# Output of a DFT surrogate for materials that may not exist (not first-principles results)

C13H23N3O3 in P1 by ML-hybrid DFT (HSE06) -> predicted E_g 6.0 eV
PdKCsH2 in I4mm by ML-hybrid DFT (HSE06) -> predicted E_g 1.9 eV
TlNiRh2O8 in C2/m by ML-hybrid DFT (HSE06) -> predicted E_g 0.0 eV
Zn4Se3Cl2 in Pmn21 by ML-hybrid DFT (HSE06) -> predicted E_g 2.9 eV
Pb2Bi2O7 in Fd-3m by ML-hybrid DFT (HSE06) -> predicted E_g 1.8 eV
TaTiBiO6 in C2 by ML-hybrid DFT (HSE06) -> predicted E_g 3.6 eV
ThAuCsTe3 in Cmcm by ML-hybrid DFT (HSE06) -> predicted E_g 1.7 eV
Si5O4Se6 in I-4 by ML-hybrid DFT (HSE06) -> predicted E_g 3.9 eV
SnBiBO5 in P31 by ML-DD-RSH-CAM with spin-orbit coupling -> predicted E_g 4.8 eV
AuAsO3 in C2/m by ML-hybrid DFT (HSE06) -> predicted E_g 0.4 eV
Nb2NdCsO7 in P2/m by ML-hybrid DFT (HSE06) (remark: 4f levels left out) -> predicted E_g 3.7 eV
IrScH6 in R-3m by ML-HSE06 with spin-orbit coupling -> predicted E_g 1.7 eV
Al2InTl3Te6 in I-4 by ML-HSE06+D3 -> predicted E_g 1.5 eV
Pa2SrBa3O9 in C2/c by ML-hybrid DFT (HSE06) -> predicted E_g 5.3 eV
Am2Cs3Cl6F3 in P-3m1 by ML-hybrid DFT (HSE06) -> predicted E_g 3.1 eV
Be3Cd2Si6HgAs12 in Pnma by ML-evGW0 -> predicted E_g 1.8 eV
MgCN2 in P-3c1 by ML-hybrid DFT (HSE06) -> predicted E_g 5.2 eV
PrCsTeBr2 in Cmcm by ML-hybrid DFT (HSE06) (remark: 4f levels left out) -> predicted E_g 2.4 eV
Ac3AgMoH12O7F15 in R3c by ML-hybrid DFT (HSE06) -> predicted E_g 3.0 eV
Sr3Sb4O13 in P21 by ML-hybrid DFT (HSE06) -> predicted E_g 3.4 eV
Zn2CdMg2Te5 in Cm by ML-hybrid DFT (HSE06) -> predicted E_g 2.4 eV
Al11IrLa in C2/m by ML-hybrid DFT (HSE06) -> predicted E_g 0.0 eV
C7H8OBe2 in Pca21 by ML-hybrid DFT (HSE06) -> predicted E_g 4.5 eV
KMg4As2P in P4/mmm by ML-hybrid DFT (HSE06) -> predicted E_g 1.9 eV
AsCaS2Br in C2/m by ML-hybrid DFT (HSE06) -> predicted E_g 2.4 eV
BaIBr in Pnma by ML-hybrid DFT (HSE06) -> predicted E_g 4.5 eV
MgSr2N2 in I4/mmm by ML-hybrid DFT (HSE06) -> predicted E_g 1.1 eV
KBaBiWO6 in P42/nnm by ML-hybrid DFT (HSE06) -> predicted E_g 2.7 eV
Ta2PbLi2O7 in I4/mmm by ML-DD-r2SCANH with spin-orbit coupling -> predicted E_g 3.9 eV
Mo4CoSm4CaO17 in I41/a by ML-hybrid DFT (HSE06) (remark: 4f levels left out) -> predicted E_g 1.0 eV
HoRbS2 in P63/mmc by ML-hybrid DFT (HSE06) (remark: 4f levels left out) -> predicted E_g 3.3 eV
PdBi2BaO6 in R3 by ML-hybrid DFT (HSE06) -> predicted E_g 2.0 eV